Estimated by a model fitted to DFT

Compound	Symmetry	System	Functional	Remark	Result
rutile GeO2	-	Cl_i-Fe_i pair	ML-estimated HSE06	-	stabilization energy of the pair in Cl_i(+1) + Fe_i(+3) → Cl_i–Fe_i(+4) -0.68 eV
C	Fd-3m	P in place of one C atom next to interstitial H	surrogate HSE06	-	binding energy (Fermi level at the valence band's top) -1.22 eV
zinc-blende GaP	-	Cd on the Ga sublattice with substitutional Ti on the Ga site as its nearest neighbour	surrogate HSE06	shallow levels aren't counted	0/-1 transition level relative to the CBM (downward) 0.89 eV
zinc-blende InP	-	Be-on-In substitution immediately neighbouring Sc at a site normally held by In	ML-estimated HSE06	-	E_B (neutral) -0.01 eV
GaSb	F-43m	Sn migration by the vacancy mechanism, zinc-blende, on Ga's site, paired with a vacancy of Ga, charge 0	ML-r2SCAN	-	migration barrier 1.7 eV
HfO2	Pca21	Ca substituting for Hf paired with an extra, interstitial N atom	ML-estimated HSE06	shallow levels aren't counted	0/-1 thermodynamic level (from VBM) 2.36 eV
alpha-quartz SiO2	P3221	C_O substitution next to Nb substituting for Si	ML-predicted HSE06	shallow levels aren't counted	E(+4/+3) − E_VBM 0.08 eV
InGaZnO4	P2/m	extra Ga atom between lattice sites with a vacant In site as its nearest neighbour, an ordered alloy	surrogate HSE06	-	association energy for v_In(-1) + Ga_i(+3) → v_In–Ga_i(+2) 4.36 eV